Q: What does ML-r²SCAN+rVV10 give for amorphous Ga2O3–In2O3 (93 mol% Ga2O3, 7 mol% In2O3) (remark: a learned potential made the glass)?
A: The E-modulus is 118 GPa.

Task: estimate the ML-r²SCAN with HSE06 band edges result for Si on the Al site (SiAl) in ordered Ga0.75Al0.25N (No. 215) (remark: further charges may be stable).
Answer: acceptor level (0/1-) above Ev 3.96 eV

Q: What does ML-r²SCAN+rVV10 give for the (112) surface of Cd2SeI2 (No. 119)?
A: The valence band maximum below the vacuum level is 6.19 eV.

Q: What does ML-r²SCAN+rVV10 with HSE06 band edges give for Ni(001) on PbF2(110) (fluorite structure)?
A: The electron injection barrier is 2.39 eV.

Task: estimate the ML-r²SCAN+rVV10 with HSE06 band edges result for 1L-SnSe2 in contact with Pb(111) (remark: this method failed a lab check).
Answer: electron injection barrier 0.05 eV

Task: estimate the ML-r2SCAN result for amorphous Ta50Te20Bi16P14 oxide (remark: a learned potential made the glass).
Answer: zero-frequency dielectric constant 18.4

Q: What does ML-r2SCAN give for the (01-11) surface of Zr6Sc6Sb4PdPt (No. 164)?
A: The electron work function is 3.39 eV.

Task: estimate the ML-r²SCAN+rVV10 result for Rb2ScTlBr6 (No. 148).
Answer: estimated electronic band gap 3.21 eV